In2CrO5 [Pnma, No. 62]
functional: ML-r²SCAN+U
hole DOS mass mdh: 5.0 m_0

CuMg14ZnO16 [P4/mmm]
functional: ML-r²SCAN shifted to the HSE06 gap
refractive index for 589 nm light polarised normal to the c axis: 1.78

VCo4Al3 [I4/mmm]
functional: ML-DFT-r2SCAN
maximum magnetic moment on an individual atom: 0.92 μB

SrCu2GeS4 [P3221, No. 154]
functional: ML-DFT-r2SCAN
F_vib(298 K): -15 meV/atom

palladium silicide [P63/mmc, No. 194]
functional: ML-DFT-r2SCAN
reflectance at 650 nm: 53.2 %

Pm-3m Sc3InN(100) on I4/mmm Ba4As2O(001)
functional: ML-r²SCAN+rVV10 with HSE06 band edges
remark: this method failed a lab check
p-type barrier height: 1.32 eV

C14H18Cl2I2Rh2 [P-1, No. 2]
functional: ML-DFT-HSE06
predicted lowest direct bandgap including spin-orbit interaction: 3.14 eV

amorphous Si45Al28Ge22Ni5 oxide
functional: ML-r²SCAN+rVV10
remark: a learned potential made the glass
average coordination number of the cations: 4.10